Rough figures, taken from calculations and perturbed at random

approximate HSE06 gives the S-F pair (S$_{\mathrm{C}}$–F$_{\mathrm{i}}$) in 4H-silicon carbide a (0/-1) charge transition level below the CBM of -0.12 eV.
approximate HSE06 predicts that the Be-vacancy pair (Be$_{\mathrm{B}}$–V$_{\mathrm{B}}$) in h-boron nitride (remark: Be_B–v_B can rearrange into a lower defect) has a (-1/-2) charge transition level below the CBM of 2.44 eV.
approximate HSE06 gives the Al-F pair (Al$_{\mathrm{Hf}}$–F$_{\mathrm{O}}$) in HfO$_{2}$ (hafnium oxide) [Pca2$_{1}$] a (+1/0) charge transition level below the CBM of 5.5 eV.
approximate HSE06 predicts that the vacancy-H pair (V$_{\mathrm{Zr}}$–H$_{\mathrm{i}}$) in ZrSiO$_{4}$ (zirconium silicate) [I4$_{1}$/amd] has a (-1/-3) charge transition level below the CBM of 4.55 eV.
approximate HSE06 gives the Sb-H pair (Sb$_{\mathrm{Si}}$–H$_{\mathrm{i}}$) in silicon-I a (+2/0) charge transition level below the CBM of 1.88 eV.
approximate HSE06 predicts that the Al-La pair (Al$_{\mathrm{Zr}}$–La$_{\mathrm{Zr}}$) in monoclinic zirconia (remark: the host may rearrange around Al_Zr–La_Zr(0)) has a (0/-2) charge transition level below the CBM of 3.96 eV.
approximate HSE06 gives the Sn-vacancy pair (Sn$_{\mathrm{Ga}}$–V$_{\mathrm{Ga}}$) in β-gallium oxide [C2/m] (remark: Sn_Ga–v_Ga(+2) can rearrange into a lower defect; the host may rearrange around Sn_Ga–v_Ga(+2); Sn_Ga–v_Ga can rearrange into a lower defect) a (+2/0) charge transition level below the CBM of 2.9 eV.
approximate HSE06 gives a native Ga interstitial (Ga$_{\mathrm{i}}$) in wurtzite gallium nitride [P6$_{3}$mc] a (+3/+2) charge transition level below the CBM of 1.39 eV.
approximate HSE06 predicts that Ga on Al's site next to a vacancy of N in wurtzite AlN [P63mc] has a (+2/+1) charge transition level below the CBM of 5.25 eV.
approximate HSE06 gives K on Sn's site next to a vacancy of Sn in α-SnO [P4/nmm] (remark: the host may rearrange around K_Sn–v_Sn(-1); at or just beyond a band edge in HSE06) a (-1/-3) charge transition level below the CBM of 0.42 eV.
approximate HSE06 predicts that the Al-Ga pair (Al$_{\mathrm{Ge}}$–Ga$_{\mathrm{Ge}}$) in rutile germanium dioxide [P4$_{2}$/mnm] has a (0/-1) charge transition level below the CBM of 3.57 eV.
approximate HSE06 gives the P-vacancy pair (P$_{\mathrm{Si}}$–V$_{\mathrm{Hf}}$) in zircon-type hafnium silicate (remark: the host may rearrange around P_Si–v_Hf(+1); P_Si–v_Hf can rearrange into a lower defect) a (+1/-1) charge transition level below the CBM of 5.74 eV.
approximate HSE06 gives In-site Mg (Mg$_{\mathrm{In}}$) in c-indium oxide a (0/-1) charge transition level below the CBM of 1.55 eV.